Estimates, from a fitted model

# ML-estimated bulk modulus [gigapascals]; ML-estimated formation enthalpy [eV/atom]; ML-estimated highest optical phonon frequency [cm^-1]; ML-estimated volume per atom [Å³]
PbNa2F6 = 30, -2.51, 528, 14.14
RhDyCa3O6 = 130, -2.94, 626, 12.80
Pt3Cu3PdCr3 (space group #225) = 180, -0.19, 265, 13.77
Fe0.99Cd0.01 = 160, 0.02, 304, 11.91
SnTi2Si = 120, -0.60, 418, 17.47
SrB2H8 = 25, -0.36, 2391, 10.14
MgMo6S8 = 90, -0.84, 443, 18.00
SrNbCl5F2 = 24, -2.40, 533, 23.3